orthorhombic BaCuO2Mn (space group Cmcm, no. 63) by ML-r2SCAN shifted to the HSE06 gap => birefringence Δn at 589 nm 0.33
TaOBrCl2 (space group Immm) by ML-r2SCAN+rVV10 shifted to the HSE06 gap => birefringence Δn at 589 nm 0.44
monoclinic Sr3Hf2SiO9 (space group Pm, no. 6) by ML-r2SCAN shifted to the HSE06 gap => birefringence Δn at 589 nm 0.0178
Li12VAuO12 (space group C2/m) by ML-r2SCAN shifted to the HSE06 gap+SOC => birefringence Δn at 589 nm 0.33
tetragonal Si12H21PO2 (space group P41, no. 76) by ML-r2SCAN+rVV10 shifted to the HSE06 gap => birefringence Δn at 589 nm 0.035
Ba5Ce2GeO11 (space group P21) by ML-r2SCAN shifted to the HSE06 gap => birefringence Δn at 589 nm 0.031
Mg2InO2(CoO3) (space group Pbam) by ML-r2SCAN shifted to the HSE06 gap => birefringence Δn at 589 nm 0.107
Li2CrGe4RuO12 (space group P3m1) by ML-r2SCAN+U shifted to the HSE06 gap => birefringence Δn at 589 nm 0.120
triclinic C22H16BeP10O6 (space group P-1, no. 2) by ML-r2SCAN+rVV10 shifted to the HSE06 gap => birefringence Δn at 589 nm 0.26
trigonal Rb3Br2Cl (space group P-3m1, no. 164) by ML-r2SCAN shifted to the HSE06 gap+SOC => birefringence Δn at 589 nm 0.0017
orthorhombic InAsTe3 (space group Cmc21, no. 36) by ML-r2SCAN shifted to the HSE06 gap => birefringence Δn at 589 nm 1.07
K2EuWO4(AsO4) (space group Ibca) by ML-r2SCAN shifted to the HSE06 gap => birefringence Δn at 589 nm 0.042
triclinic Ge15H10Br4F2 (space group P-1, no. 2) by ML-r2SCAN+rVV10 shifted to the HSE06 gap => birefringence Δn at 589 nm 0.50
Rb3BrCl2 (space group Immm) by ML-r2SCAN+rVV10 shifted to the HSE06 gap => birefringence Δn at 589 nm 0.0012
monoclinic SrB2Se4 (space group P21/c, no. 14) by an ML model of an independent-particle absorption spectrum (r2SCAN+D4, shifted to HSE06's gap) => birefringence Δn at 589 nm 0.099
tetragonal NaYPo2 (space group I4/mcm, no. 140) by ML-r2SCAN shifted to the HSE06 gap+SOC => birefringence Δn at 589 nm 0.47
TlCd3As2Cl3 (space group Amm2) by ML-r2SCAN+rVV10 shifted to the HSE06 gap => birefringence Δn at 589 nm 0.246
tetragonal Li3Cl2F (space group I4/mmm, no. 139) by ML-r2SCAN shifted to the HSE06 gap => birefringence Δn at 589 nm 0.0068
monoclinic TlGeNF2 (space group P21/m, no. 11) by ML-r2SCAN+rVV10 shifted to the HSE06 gap => birefringence Δn at 589 nm 0.180
rhombohedral SrBNpO6 (space group R-3, no. 148) by ML-r2SCAN shifted to the HSE06 gap+SOC => birefringence Δn at 589 nm 0.165
orthorhombic ZnP (space group Cmc21, no. 36) by ML-r2SCAN+rVV10 shifted to the HSE06 gap => birefringence Δn at 589 nm 0.51
monoclinic Ac4ZnO7 (space group C2/m, no. 12) by ML-r2SCAN shifted to the HSE06 gap => birefringence Δn at 589 nm 0.043
InGa2N3 (space group Cc) by ML-r2SCAN shifted to the HSE06 gap => birefringence Δn at 589 nm 0.0246
triclinic Nd3ONTe2 (space group P1, no. 1) by ML-r2SCAN shifted to the HSE06 gap => birefringence Δn at 589 nm 0.213
Rb2Pb2Ge2O7 (space group P-3m1) by ML-r2SCAN shifted to the HSE06 gap => birefringence Δn at 589 nm 0.062
trigonal CsCrMo2O8 (space group P-3m1, no. 164) by ML-r2SCAN+U shifted to the HSE06 gap => birefringence Δn at 589 nm 0.0128
monoclinic Mn3In2Cl8 (space group C2/m, no. 12) by ML-r2SCAN+U+rVV10 shifted to the HSE06 gap => birefringence Δn at 589 nm 0.043
monoclinic Si15H12O2 (space group P21, no. 4) by ML-r2SCAN+rVV10 shifted to the HSE06 gap => birefringence Δn at 589 nm 0.200
Rb5Mn2O8(O2)2 (space group P21/m) by ML-r2SCAN shifted to the HSE06 gap => birefringence Δn at 589 nm 0.240
monoclinic Cs2Na4Mg5H16 (space group P21/c, no. 14) by ML-r2SCAN+rVV10 shifted to the HSE06 gap => birefringence Δn at 589 nm 0.0109
trigonal Na2TiF6 (space group P321, no. 150) by ML-r2SCAN shifted to the HSE06 gap => birefringence Δn at 589 nm 0.0074
tetragonal RbZn2InSe4 (space group I-42m, no. 121) by ML-r2SCAN+rVV10 shifted to the HSE06 gap => birefringence Δn at 589 nm 0.137